Machine-learning estimates, not calculations

the Zn(10-10)/BaAgSb(10-10) interface was studied in surrogate r2SCAN+rVV10 (remark: this method failed a lab check: work of separation), where its interface separation energy equals 1 J m-2.
Fd-3m MgSc2S4(100) on P-3m1 Tm2O2S(01-11) was studied in surrogate r2SCAN+rVV10, where its interface separation energy equals 0.7 J m-2.